Task: estimate the ML-DFT-r2SCAN result for BaBe₃AsO₄F₅ (space group C2/m).
Answer: effective LO phonon energy ħω_LO 46.2 meV